Output of a DFT surrogate for real and hypothetical materials

[ML-r²SCAN+U] MgO₄PtZn (space group No. 71), at 300 K: isotopically pure lattice thermal conductivity = 33 W/(m K)
[ML-r2SCAN meta-GGA] Er2Ge2O7 (space group P41212), at 300 K: isotopically pure lattice thermal conductivity = 4 W/(m K)
[ML-r2SCAN meta-GGA] CaK₂O₄Sn (space group No. 121): mean lattice thermal conductivity with one isotope of each element at 300 K by the Boltzmann equation in r2SCAN = 3.1 W/(m K)
[ML-r2SCAN meta-GGA] Ca₃F₁₂K₂Zn₂ (space group No. 59), at 300 K: isotopically pure lattice thermal conductivity = 1.6 W/(m K)
[ML-r2SCAN meta-GGA] Al₂CaO₈Ti₂ (space group No. 62), at 300 K: isotopically pure lattice thermal conductivity = 6 W/(m K)
[ML-r²SCAN+rVV10] ScSe₃Sn (space group No. 162): mean lattice thermal conductivity with one isotope of each element at 300 K by the Boltzmann equation in r2SCAN = 4 W/(m K)
[ML-r²SCAN+rVV10] Ag2CdGeSe4 (space group C2), at 300 K: isotopically pure lattice thermal conductivity = 0.4 W/(m K)
[ML-r2SCAN meta-GGA] As₂Ba₂OZn₂ (space group No. 12), at 300 K: isotopically pure lattice thermal conductivity = 2.4 W/(m K)
[ML-r²SCAN+rVV10] Sn₂S₃ (tin sesquisulfide) (space group No. 78), temperature: 300: mean lattice thermal conductivity with one isotope of each element at 300 K by the Boltzmann equation in r2SCAN = 1.1 W/(m K)
[ML-r²SCAN+U] YMg2SbO6 (space group R3), at 300 K: isotopically pure lattice thermal conductivity = 8 W/(m K)
[ML-r2SCAN meta-GGA] PtAs2 (space group Pbca): mean lattice thermal conductivity with one isotope of each element at 300 K by the Boltzmann equation in r2SCAN = 27 W/(m K)
[ML-r2SCAN meta-GGA] LiZn2GaS4 (space group I-42m), temperature: 300: mean lattice thermal conductivity with one isotope of each element at 300 K by the Boltzmann equation in r2SCAN = 17 W/(m K)
[ML-r2SCAN meta-GGA] Ge3P4 (space group P-43m), temperature: 300: mean lattice thermal conductivity with one isotope of each element at 300 K by the Boltzmann equation in r2SCAN = 29 W/(m K)
[ML-r²SCAN+U] HMnMo₂O₉Sr₂ (space group No. 11), at 300 K: isotopically pure lattice thermal conductivity = 2.0 W/(m K)
[ML-r2SCAN meta-GGA] I₂KLuO₃Se (space group No. 11), temperature: 300: mean lattice thermal conductivity with one isotope of each element at 300 K by the Boltzmann equation in r2SCAN = 0.6 W/(m K)
[ML-r2SCAN meta-GGA] O₁₂Sc₅Y₃ (space group No. 230): mean lattice thermal conductivity with one isotope of each element at 300 K by the Boltzmann equation in r2SCAN = 2.6 W/(m K)
[ML-r²SCAN+rVV10] Hg2CdTe2Se (space group Cmc21), at 300 K: isotopically pure lattice thermal conductivity = 0.4 W/(m K)
[ML-r²SCAN+rVV10] BeCsLuSe₃ (space group No. 6), temperature: 300: mean lattice thermal conductivity with one isotope of each element at 300 K by the Boltzmann equation in r2SCAN = 1.5 W/(m K)
[ML-r²SCAN+rVV10] AgScSe₃Sn (space group No. 62), at 300 K: isotopically pure lattice thermal conductivity = 0.7 W/(m K)
[ML-r2SCAN meta-GGA] CuO₅Zr₂ (space group No. 15), at 300 K: isotopically pure lattice thermal conductivity = 5 W/(m K)
[ML-r²SCAN+rVV10] Hg₂SSe (space group No. 14), temperature: 300: mean lattice thermal conductivity with one isotope of each element at 300 K by the Boltzmann equation in r2SCAN = 0.4 W/(m K)
[ML-r2SCAN meta-GGA] BeMg₂N₂ (space group No. 139), at 300 K: isotopically pure lattice thermal conductivity = 33 W/(m K)
[ML-r²SCAN+rVV10] TaOI2 (space group C2/m), at 300 K: isotopically pure lattice thermal conductivity = 10 W/(m K)
[ML-r²SCAN+rVV10] CdSb4Se6S (space group C2/m), at 300 K: isotopically pure lattice thermal conductivity = 0.9 W/(m K)